{"formula": "fcc metallic silver", "case": "dilute V solute", "xc": "ML-r2SCAN", "solution energy relative to the elemental solute [eV]": 1.01}
{"formula": "C2221 Y3TaO7(010) on Fd-3m Lu2Sn2O7(110)", "xc": "ML-r2SCAN+rVV10 with HSE06 band edges", "valence-band edge of Y3TaO7 above that of Lu2Sn2O7 [eV]": 0.80}
{"formula": "orthorhombic Ga5P3Se3", "sg": "Pmm2", "case": "Mg(Ga), optimal growth conditions for forming the defect", "xc": "ML-r2SCAN with HSE06 band edges", "remark": "further charges may be stable", "energy of defect formation with the Fermi level at the gap centre [eV]": 0.59}
{"formula": "Ba2ZnBi2(010)/Cu3NbS4(110) interface, fit 2", "xc": "ML-r2SCAN+rVV10", "remark": "this method failed a lab check", "work of separation (WoS) [J/m^2]": 0.86}